Estimates for ideal, clean interfaces

ML-r2SCAN+rVV10 run on I4/mcm CsN3(112) on P-3m1 Hf2N2S(0001) finished: interfacial work of separation = 0.66 J m⁻²
ML-r2SCAN+rVV10 run on Hf(0001) on OsB2(210) (ruthenium diboride structure) (remark: this method has passed no lab check, and failed one on pairs that react) finished: interfacial work of separation = 5.01 J m⁻²
ML-r2SCAN+rVV10 run on Cmcm YGe3(010) on Pm-3m RbHgF3(100) (remark: this method failed a lab check: work of separation) finished: interfacial work of separation = 4.62 J m⁻²
ML-r2SCAN+rVV10 run on VRh3 (100)/ZrW2 (111) interface finished: interfacial work of separation = 5.8 J m⁻²
ML-r2SCAN+rVV10 run on Dy (10-10)/NdCd (111) interface finished: interfacial work of separation = 2.15 J m⁻²
ML-r2SCAN+rVV10 run on Ta2Si (101)/Ba2HfS4 (001) interface (remark: this method failed a lab check: work of separation) finished: interfacial work of separation = 1.4 J m⁻²
ML-r2SCAN+rVV10 run on HfMo2 (110)/PbBr2 (101) interface (remark: this method failed a lab check: work of separation) finished: interfacial work of separation = 1.96 J m⁻²
ML-r2SCAN+rVV10 run on Pm-3n Mo3Si(111) on Fm-3m PrH2(111) finished: interfacial work of separation = 2.96 J m⁻²
ML-r2SCAN+rVV10 run on Ir(111) on Y2Si2O7(111) (thortveitite structure) (remark: this method failed a lab check: a work of adhesion's change between two substrates) finished: interfacial work of separation = 0.93 J m⁻²
ML-r2SCAN+rVV10 run on P-6m2 NbN(10-10) on Pnma LaYO3(100) (remark: this method failed a lab check: work of separation) finished: interfacial work of separation = 1.39 J m⁻²
ML-r2SCAN+rVV10 run on hexagonal NbN (10-11)/CuAu (101) interface finished: interfacial work of separation = 3.09 J m⁻²
ML-r2SCAN+rVV10 run on TiRe (100)/Hf2Si (001) interface finished: interfacial work of separation = 5.32 J m⁻²
ML-r2SCAN+rVV10 run on Tm (0001)/HoRh (111) interface finished: interfacial work of separation = 3.25 J m⁻²
ML-r2SCAN+rVV10 run on NaYS2 (10-14)/orthorhombic SrZrO3 (101) interface finished: interfacial work of separation = 1.71 J m⁻²
ML-r2SCAN+rVV10 run on P4/nmm InBi(001) on Pm-3m MgPd(100) finished: interfacial work of separation = 2 J m⁻²
ML-r2SCAN+rVV10 run on Sr (001) on top of MnP-type PtSi (011) (remark: this method has passed no lab check, and failed one on pairs that react) finished: interfacial work of separation = 2.19 J m⁻²